Machine-learning estimates, not calculations

Within ML-estimated HSE06, Nb on Hf's site next to interstitial Ni in HfO2 in Pca21 is found to have a binding energy of the complex (energy released on pairing) for Nb_{Hf}^{2-} + Ni_{i}^{2-} ⇌ (Nb_{Hf}-Ni_{i})^{4-} of 0.66 eV.